Surrogate-model predictions

wurtzite ZnO (P63mc), Ag_Zn-Te_O pair; ML-estimated HSE06 (remark: shallow levels aren't counted); transition level above valence band (+4/+3) 0.09 eV
monoclinic HfO2 (P21/c), Al_Hf-Cu_Hf pair; ML-HSE06 (remark: shallow levels aren't counted); +1/0 level relative to the VBM 0.45 eV
θ-Al2O3, Li occupying one Al site next to C on the Al sublattice; ML-predicted HSE06 (remark: shallow levels aren't counted); position of the +2/+1 level above the VBM 0.25 eV
wurtzite GaN, substitutional P on the Ga sublattice paired with a Ga atom at an interstitial site; ML-predicted HSE06 (remark: shallow levels aren't counted); energy of the +3/+1 transition above the valence band top 1.99 eV
bixbyite In2O3, complex of As at an In site and Re in place of one In atom; estimated HSE06 (remark: shallow levels aren't counted); +3/+2 level relative to the VBM 1.88 eV
monoclinic ZrO2, C on O's site next to interstitial K; ML-predicted HSE06 (remark: shallow levels aren't counted); +1/-1 level, VBM-referenced 2.76 eV
α-quartz SiO2, B on Si's site next to a vacancy of Si; surrogate HSE06 (remark: shallow levels aren't counted); -4/-5 thermodynamic level (from VBM) 6.28 eV
hafnon (HfSiO4), vacancy on the hafnium site beside a beryllium atom occupying a silicon site; ML-estimated HSE06 (remark: shallow levels aren't counted); +2/+1 level, VBM-referenced 0.58 eV